Machine-learned estimates follow: all values approximate what the named method would give, and none is a calculation or measurement. Some random noise has been added.

Within surrogate r2SCAN+rVV10, the separation energy per unit area (after relaxation, impurity kept on the side that minimizes the energy) for the Pt(001)/Pd-ended delafossite-type PdCoO2(0001) boundary decorated with 0.82 ML of B (remark: this method has passed no lab check, and failed one on pairs that react) comes to 5.0 J/m2.
The short answer is that the surrogate r2SCAN separation energy per unit area (after relaxation, impurity kept on the side that minimizes the energy) for the NiAl(110)/Y-ended YB2(11-21) (aluminium diboride structure) stack with 7.7 atoms/nm² of N between the layers (remark: not checked against measurements) is 0.4 J/m².
Surrogate HSE06 | the nearest-neighbour pair of Ti on the Y sublattice and the Ge-on-Y substitution in bixbyite Y2O3 (remark: all defects neutral) | defect-defect binding energy | 0.6 eV
Result for the Pd interstitial placed at the HfN-on-SiGe(110) interface (remark: an idealized interface), surrogate r2SCAN level, interface segregation energy: -1.3 eV.
Surrogate HSE06 | the first-neighbour pair formed by a single Au atom replacing Mo and substitutional Sr on the Mo site in bulk 2H-MoS2 (remark: all defects neutral) | defect-pair binding energy | 0.77 eV
The total neutral-cluster binding energy for a dopant-vacancy complex of composition Zn2BeV in Si (Fd-3m), according to surrogate HSE06, is 5.00 eV.
For the interfacial dopant segregation energy for Be on the Si sublattice placed at the ScRh-on-Si(001) interface (remark: an idealized interface), the surrogate r2SCAN value is -1.75 eV.
The table lists the surrogate HSE06 neutral-pair binding energy for the Co interstitial paired with Si substituting for Zr at nearest-neighbour distance in monoclinic ZrO2 as 1.84 eV.
With surrogate r2SCAN, the best-site segregation energy for the IrO2/Ge(001) heterointerface hosting Al on a host lattice site (remark: an idealized interface) is -2.8 eV.
Checked the surrogate r2SCAN segregation energy per atom (most stable interface position minus a position inside the semiconductor) for an interface between YIn3 and Ge(111) containing an interstitial Hf atom (remark: an idealized interface) and got about -2.1 eV.
The pair binding energy that surrogate HSE06 assigns to the Bi_O substitutional defect in the first coordination shell of the Zr_i defect in ZrO2 (P21/c) (remark: all defects neutral) is 2.43 eV.
With the surrogate HSE06 functional, the defect-pair binding energy (all species neutral, positive for attraction) for ZnS with one Bi atom in place of a host Zn atom sitting right next to Au at a site normally held by Zn works out to about 3.35 eV.
The surrogate HSE06 value of the defect binding energy (pair and separate parts all uncharged, positive means bound) for the nearest-neighbour configuration of the Cr interstitial and an extra Mn atom between lattice sites in SrTiO3 (I4/mcm) is about 2.65 eV.
The surrogate HSE06 prediction for the defect-pair binding energy of a pair of adjacent defects in BAs comprising the C-on-B substitution and Re occupying one B site (remark: all defects neutral) is 0.3 eV.
Using surrogate r2SCAN+rVV10, we find that the interfacial work of separation for MgO(001) (rock salt structure) covered first with S impurities at 3.0e14 cm⁻² and then with Cu3Au(111) (remark: this method failed a lab check: a work of adhesion's change between two substrates) is 0.6 J/m².
Applied to Au(111)/BaSO4(100) (baryte structure) with B at 4.3 atoms per nm² between film and substrate (remark: not checked against measurements), surrogate r2SCAN gives the work of adhesion (energy per area to part the interface into relaxed surfaces, leaving the impurity where the energy is lower) as 0.4 J/m².
The entry for substitutional Sb on the Si site where Ti2Cu3 meets Si(110) (remark: an idealized interface) records the surrogate r2SCAN interface segregation energy (lowest-energy interface site minus semiconductor bulk site) as -0.5 eV.
Property: work of separation (relaxed, with the impurity staying on whichever surface gives the lower energy); system: V(110)/NaF(001) (rock salt structure) with Si impurities at 4.8e14 cm⁻² between film and substrate (remark: not checked against measurements); surrogate r2SCAN value: 0.2 J/m2.
